{"compound": "Os2IrB6", "space_group": "Pmmn", "method": "ML-r²SCAN", "bulk modulus K [GPa]": 329}
{"compound": "Ag2SrSe2", "space_group": "C2/m", "method": "ML-r2SCAN+rVV10", "bulk modulus K [GPa]": 49.3}
{"compound": "Ti8Si", "space_group": "R32", "method": "ML-r²SCAN", "bulk modulus K [GPa]": 120}
{"compound": "tetragonal Pd3PtAu4", "space_group": "I4/mmm", "method": "ML-r²SCAN", "bulk modulus K [GPa]": 180}